Machine-learning estimates, not calculations

compound; symmetry; system; theory; remark; result
4H-SiC; -; phosphorus atom occupying a carbon site next to interstitial lithium; ML-predicted HSE06; shallow levels aren't counted; ε(+2/0) − E_V 2.51 eV
α-quartz SiO2; -; 1NN complex of substitutional S on the O site with an interstitial N atom; surrogate HSE06; shallow levels aren't counted; thermodynamic +1/0 level above the valence band 3.4 eV
polar orthorhombic HfO2; Pca21; Ta_Hf substitutional defect in the first coordination shell of a single Cu interstitial; surrogate HSE06; shallow levels aren't counted; thermodynamic -3/-4 level above the valence band 5.41 eV
β-Ga2O3; -; Co interstitial with interstitial O as its nearest neighbour; ML-HSE06; shallow levels aren't counted; +3/+2 charge-state transition energy above the VBM 0.6 eV
monoclinic ZrO2; P21/c; barium replacing a zirconium atom next to an iron atom occupying a zirconium site; ML-estimated HSE06; shallow levels aren't counted; -2/-3 charge-state transition energy above the VBM 2.2 eV
HfZrO4; Pc; vacant Hf site and the Zr vacancy on neighbouring sites, an ordered alloy; estimated HSE06; shallow levels aren't counted; location of ε(-1/-2) above the valence band edge 1.58 eV
silicon; -; F_i-Mn_i complex; ML-predicted HSE06; shallow levels aren't counted; +2/+1 thermodynamic level (from VBM) 0.09 eV
hexagonal GaN; -; Cu_Ga-Hf_Ga pair; ML-HSE06; shallow levels aren't counted; transition level above valence band (+1/0) 0.25 eV
α-Al2O3; -; substitutional Te on the O site with C occupying one Al site as its nearest neighbour; ML-HSE06; shallow levels aren't counted; thermodynamic charge transition level (+1/0) from the valence band 4.83 eV
cubic In2O3; -; Ga_O substitution paired with an O vacancy; ML-HSE06; shallow levels aren't counted; +7/+5 charge-state transition energy above the VBM 0.75 eV